Properties predicted by machine learning:

## YSi(010)–Sn(100) interface
ML-r2SCAN+rVV10 results
remark: this method failed a lab check
W_sep: 1.64 J/m2